These calculated values have been blurred a little, so none is exact.

Going by approximate r2SCAN meta-GGA, the rigid work of separation for TcTi deposited on HfO2 (remark: a learned potential made the glass) should be about 3.69 J/m^2.
Approximate r²SCAN+rVV10 with HSE06 band edges φBp for the SnO monolayer/Ti(10-10) interface (remark: the sheet didn't stay whole; this method failed a lab check: a barrier's change between two contacts, against spectra): about 1.7 eV.
What does approximate HSE06 hybrid DFT give for the metastable charge-state transition level (0/−) under the CBM of the Ga(Zr)–Sc(Zr) center in m-ZrO2 (remark: the host may rearrange around Ga_Zr–Sc_Zr(0))? about 3.91 eV.
We consider RbErO2(10-14) (R-3m) contacted by Nb3Te(110) (Pm-3n) (remark: this method failed a lab check: a barrier's change between two metals on one substrate; 4f levels left out), for which the approximate r²SCAN+rVV10 with HSE06 band edges φBp is about 5.39 eV.
According to approximate r²SCAN+rVV10, the work of separation W_sep for P-421m BaSe3(001) on Pm-3m LaAlO3(100) equals about 1.1 J/m^2.
Note on Ti3Hf deposited on HfO2 (remark: a learned potential made the glass): rigid work of separation with approximate r2SCAN meta-GGA is about 4.2 J/m^2.
For a system consisting of V(O)-mediated N(O) diffusion in Y2O3 (Ia-3, bixbyite, q=-1) (remark: At the highest saddle the closed shell isn't the lowest electronic state), the approximate r2SCAN meta-GGA 3D migration energy barrier Em is 2.91 eV.
Our approximate r2SCAN meta-GGA estimate of the binding energy for N(O)^{-} + Y(Hf)^{-} → (N(O)-Y(Hf))^{2-} (isolated defects minus complex) for the N(O)–Y(Hf) center in baddeleyite-type HfO2 is -0.50 eV.
Within approximate r²SCAN+rVV10 with HSE06 band edges, the conduction-band offset (SnSe minus MoS2) for 1L-SnSe/1L-MoS2 comes to about 0.56 eV.
What does approximate HSE06 hybrid DFT give for the metastable charge-state transition level (+/0) under the CBM of the Si(Ge)–V(O) center in quartz-type GeO2? about 2.75 eV.
Turning to the In(Ga)–H(i) center in monoclinic Ga2O3, the approximate HSE06 hybrid DFT binding energy for neutral pair from neutral constituents (isolated defects minus complex) amounts to -0.12 eV.
Modelling the Be(Al)–S(N) center in wurtzite AlN with approximate HSE06 hybrid DFT, one finds that the binding energy for Be(Al)^{0} + S(N)^{+} → (Be(Al)-S(N))^{+} (isolated defects minus complex) is about 0.94 eV.
